# Values estimated by a neural network for materials that may not exist

## intermetallic Dy5Tl3 in No. 140
ML-r2SCAN results
λ × ρ0: 53.1 ×10⁻¹⁶ Ω m²

## intermetallic BaNi2Pd3 in No. 63
ML-r2SCAN results
vl: 4.17 km s⁻¹

## TiTaMoMn in P4mm
ML-r2SCAN results
lowest-energy plasmon: 15.6 eV

## C49 ZrSi2 (010) on top of thortveitite-type In2Si2O7 (110)
ML-r2SCAN+rVV10 with HSE06 band edges results
remark: this method failed a lab check
p-type Schottky barrier: 4.46 eV

## CaPb3 on top of AlAs (001)
ML-r2SCAN with HSE06 band edges results
remark: this method failed a lab check
p-type Schottky barrier: 1.38 eV

## intermetallic TiNiCu2 in No. 139
ML-r2SCAN results
energy of formation including the spin-orbit interaction: -0.20 eV per atom

## Mn2GeS4 in Pnma
ML-r2SCAN results
largest magnetic moment from the spin density integrated over an atomic sphere: 4.35 Bohr magnetons

## francium bromide FrBr in No. 225
ML-r2SCAN+rVV10 results
VB1–VB2 splitting: 0.000 eV